By comparison, the ML-estimated modulus of compression of rhenium pentoxide (Re$_{2}$O$_{5}$) is 203 gigapascals.
By comparison, the ML-estimated modulus of compression of Nb$_{2}$Mn$_{3}$Ti$_{4}$Sr$_{3}$O$_{19}$ is 146 gigapascals.
By comparison, the ML-estimated modulus of compression of TaSrPO$_{2}$ is 134 gigapascals.
By comparison, the ML-estimated modulus of compression of beryllium orthovanadate (Be$_{3}$V$_{2}$O$_{8}$) is 57 gigapascals.
By comparison, the ML-estimated modulus of compression of CsEuFe$_{2.4}$Ni$_{1.6}$As$_{4}$ is 76 gigapascals.
By comparison, the ML-estimated modulus of compression of HfZrNi$_{4}$Al$_{1.4}$Pb$_{0.6}$ is 151 gigapascals.